Surrogate-model predictions

compound  space group  case  functional  remark  result
α-Al2O3  R-3c  substitutional beryllium on the aluminum sublattice paired with tin substituting for aluminum  ML-predicted HSE06  shallow levels aren't counted  +2/+1 level, VBM-referenced 0.48 eV
low quartz (SiO2)  -  nearest-neighbor pair of an extra, interstitial Li atom and Sb in place of one Si atom  ML-predicted HSE06  -  binding energy of the -2 complex 1.03 eV
polar orthorhombic HfO2  -  nearest-neighbour pair of a single H interstitial and the W_Hf substitutional defect  surrogate HSE06  -  energy released by the reaction W_Hf(-4) + H_i(-1) → W_Hf–H_i(-5) 0.07 eV
wurtzite GaN  P63mc  substitutional In on the Ga site paired with one Cu atom in an interstitial position at nearest-neighbour distance  ML-estimated HSE06  -  stabilization energy of the pair in In_Ga(0) + Cu_i(-1) → In_Ga–Cu_i(-1) 0.18 eV
4H-SiC  -  Cr(Si) diffusing via V(Si), q = +3  ML-r2SCAN  -  migration barrier 5.2 eV
zinc-blende AlAs  F-43m  nearest-neighbour pair of Ge on the Al sublattice and Li at an interstitial site  ML-predicted HSE06  -  neutral binding energy 0.13 eV
wurtzite ZnO  -  nearest-neighbor pair of antimony on the zinc site and molybdenum at a zinc site  estimated HSE06  -  association energy for Mo_Zn(+2) + Sb_Zn(+3) → Mo_Zn–Sb_Zn(+5) -2.24 eV
wurtzite AlN  -  single Ni interstitial as a nearest neighbour of a single Sc atom replacing Al  ML-estimated HSE06  shallow levels aren't counted  energy of the 0/-1 transition below the conduction band bottom 0.3 eV
CoSi2  Fm-3m  vacancy-assisted Ag on Si sites (with V_Si), fluorite-type  ML-r2SCAN  -  migration enthalpy 1.78 eV
α-BeO  -  B_Be-P_Be complex  ML-estimated HSE06  shallow levels aren't counted  thermodynamic charge transition level (0/-2) from the valence band 7.47 eV
C  Fd-3m  single Pt atom replacing C and a single S atom replacing C side by side  ML-HSE06  -  binding energy (positive if they attract) (Pt_C(-2) + S_C(0) → Pt_C–S_C(-2)) 3.39 eV
diamond cubic Si  Fd-3m  Be_i-Cr_i complex  estimated HSE06  -  binding energy of the complex formed via Be_i(0) + Cr_i(+1) → Be_i–Cr_i(+1) 0.85 eV